Surrogate-model predictions

compound; symmetry; case; method; result
cubic scandium oxide; -; complex formed by a Mg substitutional on Sc and a Sn substitutional on Sc (Mg_Sc–Sn_Sc); ML-predicted HSE06; pairing energy for Mg_Sc′ + Sn_Sc• → (Mg_Sc–Sn_Sc)× (positive if bound) 0.31 eV
wurtzite beryllium oxide; -; complex formed by an Y substitutional on Be and a Zn substitutional on Be (Y_Be–Zn_Be); estimated HSE06; pairing energy for Fermi energy at the conduction band edge (positive if bound) 0.55 eV
2H-tungsten diselenide; -; complex formed by a Fe substitutional on W and a Lu substitutional on W (Fe_W–Lu_W); ML-estimated HSE06; pairing energy for Fe_W× + Lu_W′ → (Fe_W–Lu_W)′ (positive if bound) 0.17 eV
monoclinic zirconia; P2₁/c; complex formed by a Fe substitutional on Zr and a Hf substitutional on Zr (Fe_Zr–Hf_Zr); ML-predicted HSE06; pairing energy for Fe_Zr× + Hf_Zr× → (Fe_Zr–Hf_Zr)× (positive if bound) 0.03 eV
diamond-cubic Ge; Fd-3m; Pd on Ge's site next to Sb on Ge's site; ML-HSE06; pairing energy for Pd_Ge′ + Sb_Ge• → (Pd_Ge–Sb_Ge)× (positive if bound) 0.49 eV
alpha-quartz SiO2; P3221; Cu on Si's site next to S on O's site; ML-estimated HSE06; pairing energy for neutral pair from neutral constituents (positive if bound) 4.39 eV
4H-silicon carbide; P6₃mc; complex formed by an As substitutional on Si and a S substitutional on Si (As_Si–S_Si); ML-estimated HSE06; pairing energy for Fermi energy at mid-gap (positive if bound) -0.66 eV
wurtzite gallium nitride; -; complex formed by a C substitutional on Ga and a C interstitial defect (C_Ga–Cᵢ); estimated HSE06; pairing energy for C_Ga• + Cᵢ′ + e⁻ → (C_Ga–Cᵢ)′ (positive if bound) 3.44 eV
wurtzite zinc oxide; P6₃mc; complex formed by O on the Zn site and a Zr substitutional on Zn (O_Zn–Zr_Zn); ML-predicted HSE06; pairing energy for neutral pair from neutral constituents (positive if bound) 3.03 eV
sinoite (disilicon dinitride oxide); -; complex formed by a F substitutional on O and a Mg substitutional on Si (F_O–Mg_Si); ML-predicted HSE06; pairing energy for neutral pair from neutral constituents (positive if bound) 5.51 eV
h-boron nitride; P6₃/mmc; complex formed by a Fe substitutional on B and an Y substitutional on B (Fe_B–Y_B); ML-estimated HSE06; pairing energy for Fermi energy at the valence band edge (positive if bound) 0.41 eV
rhombohedral perovskite lanthanum aluminate; -; complex formed by a Lu substitutional on La and a N substitutional on O (Lu_La–N_O); surrogate HSE06; pairing energy for Fermi energy at mid-gap (positive if bound) 0.07 eV